Approximate values from a learned model for possibly hypothetical materials (not first-principles results).

Formula & Space group & Case & Functional & Formation enthalpy [eV] \\
\hline
Sc$_2$SnSe$_5$ & #8 & neutral selenium vacancy, Se-rich conditions & ML-r2SCAN+rVV10 & 1.25 \\